Approximate values from a learned model for known or invented materials.

the WC–InGaAs<sub>2</sub>(001) interface was studied in ML-r2SCAN with HSE06 band edges (remark: this method failed a lab check), where its n-type barrier height equals -0.11 eV.
Within ML-r2SCAN with HSE06 band edges, BaSi6 on Si(110), with segregated Se (remark: this method failed a lab check) is found to have an n-type barrier height of 0.53 eV.
the Ti<sub>3</sub>SiC<sub>2</sub>–4H-SiC(000-1) interface was studied in ML-r2SCAN with HSE06 band edges (remark: this method failed a lab check), where its n-type barrier height equals 0.42 eV.
the Y<sub>3</sub>Au<sub>2</sub>–ZnO(000-1) interface was studied in ML-r2SCAN with HSE06 band edges (remark: this method failed a lab check), where its n-type barrier height equals -0.08 eV.
Within ML-r2SCAN with HSE06 band edges, the NbIr–Si(100) interface, with Sr segregated at the interface (remark: this method failed a lab check) is found to have an n-type barrier height of 0.39 eV.
Within ML-r2SCAN with HSE06 band edges, the ScB<sub>12</sub>–AlN(0001) interface (remark: this method failed a lab check) is found to have an n-type barrier height of 2.87 eV.
Hf2Pd on InGaP2(001) was studied in ML-r2SCAN with HSE06 band edges (remark: this method failed a lab check), where its n-type barrier height equals 0.70 eV.
Within ML-r2SCAN with HSE06 band edges, the CoSi<sub>2</sub>–ZnO(000-1) interface (remark: this method failed a lab check) is found to have an n-type barrier height of -0.02 eV.
ScNi2 on AlGaAs2(001) was studied in ML-r2SCAN with HSE06 band edges (remark: this method failed a lab check), where its n-type barrier height equals 0.65 eV.
Within ML-r2SCAN with HSE06 band edges, ZrNi2Si2 on Si(001) (remark: this method failed a lab check) is found to have an n-type barrier height of 0.50 eV.
the Nb<sub>5</sub>Sb<sub>4</sub>–SiGe(100) interface was studied in ML-r2SCAN with HSE06 band edges (remark: this method failed a lab check), where its n-type barrier height equals 0.64 eV.
Mo3Ga on AlGaAs2(001) was studied in ML-r2SCAN with HSE06 band edges (remark: this method failed a lab check), where its n-type barrier height equals 0.90 eV.
the Ti<sub>5</sub>Sn<sub>3</sub>–diamond(111) interface was studied in ML-r2SCAN with HSE06 band edges (remark: this method failed a lab check), where its n-type barrier height equals 3.90 eV.
the Fe<sub>3</sub>Si–Si(111) interface, with Pt segregated at the interface was studied in ML-r2SCAN with HSE06 band edges (remark: this method failed a lab check), where its n-type barrier height equals 0.56 eV.
Within ML-r2SCAN with HSE06 band edges, the ScGa–InAlAs<sub>2</sub>(001) interface (remark: this method failed a lab check) is found to have an n-type barrier height of 0.30 eV.
ZrW2 on Si(111), with segregated C was studied in ML-r2SCAN with HSE06 band edges (remark: this method failed a lab check), where its n-type barrier height equals 0.40 eV.
the Nb<sub>3</sub>Ga–Ge(100) interface was studied in ML-r2SCAN with HSE06 band edges (remark: this method failed a lab check), where its n-type barrier height equals 0.49 eV.
Within ML-r2SCAN with HSE06 band edges, NbCr2 on ZnO(0001) (remark: this method failed a lab check) is found to have an n-type barrier height of -0.62 eV.
Within ML-r2SCAN with HSE06 band edges, the HfGa<sub>2</sub>–Si(110) interface, with Zr segregated at the interface (remark: this method failed a lab check) is found to have an n-type barrier height of 0.36 eV.
Within ML-r2SCAN with HSE06 band edges, the MoPt<sub>2</sub>Si<sub>3</sub>–Si(111) interface, with Ti segregated at the interface (remark: this method failed a lab check) is found to have an n-type barrier height of 0.54 eV.
NbAu2 on Si(110), with segregated S was studied in ML-r2SCAN with HSE06 band edges (remark: this method failed a lab check), where its n-type barrier height equals 0.40 eV.
Within ML-r2SCAN with HSE06 band edges, the Cr–Ge(110) interface (remark: this method failed a lab check) is found to have an n-type barrier height of 0.46 eV.
the Rh<sub>3</sub>Te<sub>2</sub>–AlGaAs<sub>2</sub>(001) interface was studied in ML-r2SCAN with HSE06 band edges (remark: this method failed a lab check), where its n-type barrier height equals 1.09 eV.
Within ML-r2SCAN with HSE06 band edges, the RhO<sub>2</sub>–Si(100) interface, with Y segregated at the interface (remark: this method failed a lab check) is found to have an n-type barrier height of 0.52 eV.